Estimates for ideal, clean interfaces

interface between Sr(001) and rock salt-structured TiC(110)
functional: surrogate r2SCAN+rVV10
remark: this method has passed no lab check, and failed one on pairs that react
reversible work per unit area to separate the interface into two free surfaces: 2.2 J/m²

Au(100)/Mo(100)
functional: surrogate r2SCAN+rVV10
work per unit area to separate the interface into two free surfaces: 3.6 J/m²

PtSb(10-10)/KCuO2(110)
functional: surrogate r2SCAN+rVV10
remark: this method failed a lab check: work of separation
work per unit area to separate the interface into two free surfaces: 0.5 J/m²

hexagonal NbN(10-12)/SrZn2P2(10-11)
functional: surrogate r2SCAN+rVV10
remark: this method failed a lab check: work of separation
work per unit area to separate the interface into two free surfaces: 1.7 J/m²